ML-r2SCAN predicts that trigonal LiFeCo3Si (space group P3m1) has an absolute DOS spin polarization at EF of 49 %.

ML-r2SCAN gives cubic Ag4MgCo (space group F-43m) an absolute DOS spin polarization at EF of 0 %.

ML-r2SCAN predicts that hexagonal ScMoSi (space group P-62m) has an absolute DOS spin polarization at EF of 4 %.

ML-r2SCAN predicts that orthorhombic BaMn2Al3Co7 (space group Cmcm) has an absolute DOS spin polarization at EF of 9 %.

ML-r2SCAN predicts that cubic NbCo2Zn (space group Fm-3m) has an absolute DOS spin polarization at EF of 0 %.

ML-r²SCAN+U predicts that triclinic La16Cu7SnIr8O48 (space group P-1) has an absolute DOS spin polarization at EF of 99 %.

ML-r2SCAN predicts that cubic TmCuPt4 (space group F-43m) (remark: 4f moments left out) has an absolute DOS spin polarization at EF of 5 %.

ML-r2SCAN predicts that rhombohedral BaCu2Al5 (space group R3m) has an absolute DOS spin polarization at EF of 3 %.